Values estimated by a neural network for materials that may not exist (not simulated directly)

Within ML-r2SCAN, trigonal Ir2Co3Mn3La8 (P-3m1, trigonal) is found to have a phonon-limited resistivity at 300 K of 117 μΩ cm.
monoclinic TaEr2Sr4NO12 (C2/m, monoclinic) was studied in ML-HSE06, where its electronic permittivity equals 3.80.
Within ML-r2SCAN, Ba3Ni on a-HfO2 (remark: a learned potential made the glass; this method failed a lab check) is found to have an effective work function of 3.24 eV.
Within ML-r2SCAN, IrY on a-HfO2 (remark: a learned potential made the glass; this method failed a lab check) is found to have an effective work function of 3.45 eV.
a-Ba-Zr-B-O (cation ratio Ba:Zr:B = 78:15:7) was studied in ML-r2SCAN with HSE06's shift (remark: a learned potential made the glass; this method failed a lab check), where its predicted Tauc gap equals 4.11 eV.
Within ML-r2SCAN+rVV10, amorphous aluminum zinc indium gallium oxide (Al0.33Zn0.33In0.19Ga0.15O1.335) (remark: a learned potential made the glass) is found to have a formation energy of -2.24 eV/atom.
Within ML-r2SCAN+rVV10, amorphous C78B22 at 2.377 g/cm³ (remark: a learned potential made the glass) is found to have a formation energy of 0.51 eV/atom.
monoclinic Mg3YTe3 (C2/m, monoclinic) was studied in ML-HSE06, where its predicted band gap equals 0.00 eV.